Machine-learning estimates for real and hypothetical materials:

According to ML-r2SCAN, FePd12Ru3 (space group R3m) has a V/N of 14.6 Å^3/atom.

At the ML-r2SCAN+rVV10 level, GdMgNi3Al (space group P6/mmm) shows a V/N of 15.4 Å^3/atom.